Estimated by a model fitted to DFT

hafnon, HfSiO4, K_i interstitial beside the oxygen vacancy by ML-predicted HSE06 => binding energy with pair and constituents neutral 2.5 eV
monoclinic ZrO2, nearest-neighbour pair of the V_O defect and the P-on-Zr substitution by ML-estimated HSE06 => binding energy (positive if they attract) (Fermi level at mid-gap) 0.7 eV
A-type La2O3, substitutional Ag on the La site paired with Si occupying one O site at nearest-neighbour distance by surrogate HSE06 => neutral-state association energy 5.56 eV
alpha-Al2O3, first-neighbour pair formed by the Mn interstitial and an interstitial K atom by surrogate HSE06 => binding energy (positive if they attract) (Fermi level at the valence band's top) -1.13 eV
bixbyite Sc2O3, nearest-neighbour configuration of the C-on-O substitution and F substituting for O by ML-estimated HSE06 => binding energy (positive if they attract) (C_O(0) + F_O(+1) → C_O–F_O(+1)) 0.22 eV
silicon, interstitial Na atom directly beside the F_i defect by ML-estimated HSE06 => binding energy, neutral complex from neutral partners 1.5 eV
4H-SiC, nearest-neighbor pair of an arsenic atom occupying a carbon site and an Al_Si substitution by surrogate HSE06 => defect-pair binding energy for Al_Si(-1) + As_C(+1) → Al_Si–As_C(0) 0.53 eV
bixbyite In2O3, Co interstitial next to the Hf-on-In substitution by surrogate HSE06 => binding energy (attraction positive) for Hf_In(+1) + Co_i(+2) → Hf_In–Co_i(+3) -0.82 eV
MgO in Fm-3m, interstitial C atom and Lu substituting for Mg side by side by ML-HSE06 => binding energy of the neutral pair 2.81 eV
wurtzite GaN, one Ag atom in place of a host Ga atom with I occupying one N site as its nearest neighbour by ML-predicted HSE06 => Fermi-level-dependent binding energy at the conduction band's bottom 2 eV
zinc-blende GaAs, silicon substituting for gallium beside selenium on the arsenic site by ML-HSE06 => stabilization energy of the pair in Se_As(+1) + Si_Ga(+1) → Se_As–Si_Ga(+2) -0.57 eV
2H-WS2 in P63/mmc, interstitial H in the first coordination shell of In occupying one W site by estimated HSE06 => pair binding energy at total charge -1 1.3 eV
rutile TiO2 in P42/mnm, V_O-Be_i pair by ML-HSE06 => binding energy (positive if they attract) (Fermi level at the host's own trapped hole's level) 0.08 eV
cubic AlAs, nearest-neighbour pair of the Zr-on-Al substitution and the As vacancy by estimated HSE06 => binding energy (positive if they attract) (Zr_Al(+1) + v_As(+1) → Zr_Al–v_As(+2)) 0.45 eV
monoclinic HfO2 in P21/c, Cu_Hf-Lu_Hf complex by estimated HSE06 => binding energy evaluated at mid-gap -0.14 eV
HfZrO4 in Pc, C_i-K_i complex, an ordered alloy by surrogate HSE06 => charge-conserving binding energy for C_i(-2) + K_i(+1) → C_i–K_i(-1) 0.77 eV